Estimates, from a fitted model

Columns: ML-estimated volume per atom [Å³]; ML-estimated thermal conductivity κ [W/(cm K)]; ML-estimated bulk modulus B [GPa]; ML-estimated Debye temperature [K]
CuLi₂PO₄F: 10.19 0.0333 80 532
GdSeBrO₄: 18.13 0.0189 47 252
MnNaH₂OF₄: 10.79 0.0185 36 359
AuK₂Cl₅: 27.6 0.0082 14 154
AgVBaO₃F₂: 14.84 0.0109 62 270
Ag₃Ni₂ [Fm3̄m]: 14.62 0.92 130 269
TlP₂H₂Br₄C₆O₄: 19.15 0.0142 10 162
Mo₃H₂TeO₁₂: 12.65 0.0155 48 302
YbLi₂Si₃N₅O₂₁: 12.95 0.0275 37 373
Si₁₅O₄F₈: 16.09 0.0476 39 397
Gd₄CeSbS₉: 22.8 0.0077 70 273
FeBaBr₄ [Cmc2₁]: 30.7 0.0071 22 156
Bi₆Ag₆LiS₉Cl₇: 23.3 0.00385 44 179
Sb₃V₂Ag: 20.6 0.052 73 235
V2CoH4Pd4N2O6: 10.70 0.0279 100 350
Zr0.7Si0.3S2: 21.9 0.0322 40 285